Q: What does ML-r²SCAN give for La₂Cu [#189]?
A: The log moment slope with log volume is 3.93.

Task: estimate the ML-r2SCAN+U result for Sr₄FeCrO₈ [#65].
Answer: log moment slope with log volume 0.19

Task: estimate the ML-r²SCAN result for Cr2Zn2Mg7 [C2/m].
Answer: log moment slope with log volume 0.52

Task: estimate the ML-r²SCAN result for ordered Ga₀.₅In₀.₅V₂C [#187].
Answer: log moment slope with log volume 7.79

Task: estimate the ML-r2SCAN+U result for Ba₂CuMoO₆ [#225].
Answer: log moment slope with log volume 0.10

Q: What does ML-r²SCAN give for HfCo₄Ir [#216]?
A: The log moment slope with log volume is 0.67.

Q: What does ML-r2SCAN+U give for Mg3CoS4 [Pm-3m]?
A: The log moment slope with log volume is 0.19.

Task: estimate the ML-r²SCAN result for Ag₂CuZnF₆ [#14].
Answer: log moment slope with log volume 0.04

Task: estimate the ML-r²SCAN result for Tb2Co2Si [Immm] (remark: 4f moments left out).
Answer: log moment slope with log volume 1.91

Task: estimate the ML-r²SCAN result for YbFe₄Pa₈ [#139].
Answer: log moment slope with log volume 6.34

Task: estimate the ML-r²SCAN result for Al12V3Fe4Co2 [P2/m].
Answer: log moment slope with log volume 2.30

Task: estimate the ML-r²SCAN result for SrIr₆Ge₄ [#187].
Answer: log moment slope with log volume 3.65